Properties predicted by machine learning for materials that may not exist:

The (30-31) surface of BaFe5 in P6/mmm was studied in ML-DFT-r2SCAN, where its work function equals 2.81 eV.
Hf3AlN (001) deposited on SrO (100) was studied in ML-r²SCAN+rVV10 with HSE06 band edges (remark: this method failed a lab check), where its electron barrier equals 0.46 eV.
Within ML-DFT-r2SCAN, BaGaSi5O2N7 in Pm (at 300 kelvin) is found to have an isotopically pure lattice thermal conductivity of 6.9 W/(m K).
Within ML-DFT-r2SCAN, SiO2(111) in Pm-3m (from the bulk band edges) is found to have an ionization potential of 9.95 eV.